Surrogate-model predictions for materials that may not exist (not calculations):

formula & space group & theory & predicted lowest direct bandgap [eV] \\
\hline
rubidium actinium tantalum oxide Rb3AcTa2O8 & No. 164 & ML-r2SCAN & 4.85 \\